Surrogate-model predictions

At the ML-r2SCAN+rVV10 level, cubic ZnSe (111)A on top of cubic Ge (111) shows a W_sep of 1.04 J m⁻².
According to ML-r2SCAN+rVV10, the CuAl2-structured Ni2B (112)–La (111) interface (remark: this method has passed no lab check, and failed one on pairs that react) has a W_sep of 3.6 J m⁻².
At the ML-r2SCAN+rVV10 level, cubic BAs (110) on top of cubic ScF3 (110) shows a W_sep of 0.84 J m⁻².
At the ML-r2SCAN+rVV10 level, orthorhombic SrNbO3 (101) on top of fcc Ag (100) shows a W_sep of 1.38 J m⁻².
According to ML-r2SCAN+rVV10, rock-salt NdTe (100) on top of tetragonal MgF2 (110) (remark: this method failed a lab check: work of separation) has a W_sep of 0.69 J m⁻².
According to ML-r2SCAN+rVV10, α-Po (100) on top of orthorhombic Al2TiO5 (011) (remark: this method failed a lab check: work of separation) has a W_sep of 0.3 J m⁻².
At the ML-r2SCAN+rVV10 level, Pm-3m YPt3(100) on I41/amd HfSiO4(110) (remark: this method failed a lab check: work of separation) shows a W_sep of 1.11 J m⁻².
According to ML-r2SCAN+rVV10, Pnma Co2Si(001) on Fm-3m SrO(100) (remark: this method failed a lab check: work of separation) has a W_sep of 1.41 J m⁻².
According to ML-r2SCAN+rVV10, δ-Ni2Si (100) on top of C15 YNi2 (110) has a W_sep of 4.24 J m⁻².
At the ML-r2SCAN+rVV10 level, cubic Yb (100) on top of WC-type ZrTe (10-10) shows a W_sep of 1.63 J m⁻².
At the ML-r2SCAN+rVV10 level, hexagonal PtSn (10-11) on top of cubic CdSe (100) (remark: this method failed a lab check: work of separation) shows a W_sep of 1.23 J m⁻².
At the ML-r2SCAN+rVV10 level, CsCl-type TlCl (100) on top of cubic Si (100) shows a W_sep of 0.55 J m⁻².